Estimates, from a fitted model

For each compound: ML-estimated bulk modulus [gigapascals]; ML-estimated volume per atom V₀ [Å³ per atom]; ML-estimated melting point [kelvin]; ML-estimated Youngs modulus [GPa]
NiCl2O6 28, 13.40, 580, 43
MgN2 90, 11.36, 1200, 110
MnCd4 54, 20.6, 780, 68
Ce2Ti4Sb6W2C3 110, 18.75, 1800, 150
Co3I2O8 61, 13.59, 1100, 79
MoONi 230, 11.29, 1600, 240
Pr2Ga8Ir 90, 19.25, 1400, 120
La2Si2Sb2N 68, 24.3, 1400, 90
V2As 160, 14.05, 1900, 200
Be2FeP2Pt4 200, 12.91, 1400, 160
La2Mg6Ni4O13 140, 10.74, 2100, 210
In0.6Te0.4 30, 31.0, 770, 45
Be2FeH6 80, 5.96, 940, 150
BeCo0.9Al0.1 180, 9.14, 1600, 260
Ti5B6 220, 10.12, 2700, 470
InI2Cl9 10, 30.4, 390, 14
Ti(WO4)2 79, 16.56, 1600, 90
Ho2ZrReSiPd 120, 20.2, 1700, 130
Er2S5O13 24, 15.09, 680, 37
YbZn2Bi2 46, 27.3, 1000, 50
Ag3HP2O7 55, 12.55, 840, 39
Zr6MnSiC4 (P63/mmc, no. 194) 170, 14.71, 2500, 270
ZrRe1.96Cr0.04 260, 17.18, 3000, 220
Zr2GaN 170, 15.78, 2200, 240